# Surrogate-model predictions for known or invented materials (not first-principles results)

1. BeGaBO$_4$(010) surface (space group Cmc2$_1$): ML-r²SCAN estimated E$_g$,surf 4.5 eV